Estimated by a model fitted to DFT

surrogate r2SCAN+rVV10 gives Pm-3m SmRh(100) on I4/mmm TiAl3(101) an interfacial work of separation of 4.53 J/m2.
surrogate r2SCAN+rVV10 gives hexagonal Sr (0001)/orthorhombic RuGa2 (001) (remark: this method failed a lab check: work of separation) an interfacial work of separation of 2.13 J/m2.
surrogate r2SCAN+rVV10 gives trigonal Ti2O (10-10)/hexagonal TaB2 (10-12) an interfacial work of separation of 5.16 J/m2.
surrogate r2SCAN+rVV10 predicts that NiAl(110) on Hf-ended SrHfO3(010) (orthorhombic perovskite structure) (remark: this method failed a lab check: a work of adhesion's change between two substrates) has an interfacial work of separation of 1.3 J/m2.
surrogate r2SCAN+rVV10 predicts that cubic perovskite KMgH3 (110)/tetragonal ZnF2 (100) has an interfacial work of separation of 1.75 J/m2.
surrogate r2SCAN+rVV10 gives Pm-3m RbAu(100) on Fm-3m MgSe(100) an interfacial work of separation of 0.51 J/m2.
surrogate r2SCAN+rVV10 gives cubic LuPd (110)/2H delafossite AgAlO2 (10-10) (remark: this method failed a lab check: work of separation) an interfacial work of separation of 2.02 J/m2.
surrogate r2SCAN+rVV10 predicts that cubic LuMg (111)/cubic Ge (111) (remark: this method failed a lab check: work of separation) has an interfacial work of separation of 2.62 J/m2.